Properties predicted by machine learning for possibly hypothetical materials.

Within ML-DFT (r2SCAN), LaZr4N6 (Cmcm, orthorhombic) is found to have a rigidity modulus of 123 GPa. Within ML-DFT (r2SCAN), Hf3Mo2Ag (C2, monoclinic) is found to have a rigidity modulus of 55 GPa.